Predictions of a model fitted to DFT for real and hypothetical materials

When C₁₆H₁₀N₄O₂ [P1̄] is calculated with ML-r²SCAN+rVV10, the shear modulus G is 6.3 GPa.
We ran ML-r2SCAN on WNiCuPt [I4̄m2] and found that its shear modulus G is 100 GPa.
When NiTi₆N₄ [Cmcm] is calculated with ML-r2SCAN, the shear modulus G is 139 GPa.
We ran ML-r2SCAN on ScWCr2 [I41/amd] and found that its shear modulus G is 62 GPa.
We ran ML-r²SCAN+rVV10 on CaY₁₀Al₆B₄ [P4̄m2] and found that its shear modulus G is 46.6 GPa.
When MgIn₃Sn₄ [P4/mmm] is calculated with ML-r2SCAN, the shear modulus G is 5.7 GPa.
We ran ML-r2SCAN on Ca₃Ag₇Zn₂ [R3̄m] and found that its shear modulus G is 22.2 GPa.
When HfMg₆Ti₂Si₆O₂₄ [Ima2] is calculated with ML-r²SCAN+U, the shear modulus G is 76 GPa.
We ran ML-PBEsol on SrV3BiSb3 [Fmmm] and found that its shear modulus G is 33.3 GPa.
When Ta3MnV3Ni [Pm-3] is calculated with ML-r2SCAN, the shear modulus G is 105 GPa.
We ran ML-r2SCAN on Sr₂La₂O₅ [Pnma] and found that its shear modulus G is 31.6 GPa.
We ran ML-r2SCAN on Au₄In₃Sb₃ [P3m1] and found that its shear modulus G is 15.8 GPa.
We ran ML-r²SCAN+rVV10 on C6H8O6 [P21] and found that its shear modulus G is 9.2 GPa.
We ran ML-r2SCAN on MnTl₂As₂S₃O₂ [C2/m] and found that its shear modulus G is 9.7 GPa.
We ran ML-PBEsol on Sc₃Ti₄MoN₈ [R3̄m] and found that its shear modulus G is 185 GPa.
When ZnMgCuAl [F4̄3m] is calculated with ML-PBEsol, the shear modulus G is 31.0 GPa.